Estimated by a model fitted to DFT

Within estimated r2SCAN+rVV10, a LaB6(111)/RuAl(110) stack is found to have a work of separation (WoS) of 2.81 J/m^2.
Within estimated r2SCAN+rVV10, a Cs2TeBr6(100)/K3AuO(110) stack is found to have a work of separation (WoS) of 0.47 J/m^2.
a Nb5N6(10-10)/Nb3Au(100) stack was studied in estimated r2SCAN+rVV10, where its work of separation (WoS) equals 4.75 J/m^2.
Within estimated r2SCAN+rVV10, a ThNiSn(110)/RbF(100) stack is found to have a work of separation (WoS) of 0.78 J/m^2.